Estimated by a model fitted to DFT

Q: What does ML-r2SCAN+rVV10 give for cubic C(100) covered by CuBr(100)?
A: The work of interfacial separation is 2 J/m^2.

Task: estimate the ML-r2SCAN+rVV10 result for TmNiSb(100) covered by Au(100) (remark: this method failed a lab check: work of separation).
Answer: work of interfacial separation 2.4 J/m^2

Task: estimate the ML-r2SCAN+rVV10 result for PtSn(10-10) covered by PtAl(110).
Answer: work of interfacial separation 2.5 J/m^2

Q: What does ML-r2SCAN+rVV10 give for B-ended aluminium diboride-structured VB2(0001) covered by Hf(0001) (remark: this method has passed no lab check, and failed one on pairs that react)?
A: The work of separation (WoS) is 7.3 J/m^2.

Q: What does ML-r2SCAN+rVV10 give for Mg2Ge(110) covered by BaF2(110)?
A: The work of interfacial separation is 1.1 J/m^2.

Q: What does ML-r2SCAN+rVV10 give for Fm-3m NaF(100) on C2/m Lu2Si2O7(010)?
A: The work of interfacial separation is 1 J/m^2.

Q: What does ML-r2SCAN+rVV10 give for FePt(101) covered by RuO2(101)?
A: The work of interfacial separation is 2.6 J/m^2.

Task: estimate the ML-r2SCAN+rVV10 result for IrGe(001) covered by Pd7Se4(010).
Answer: work of interfacial separation 2.5 J/m^2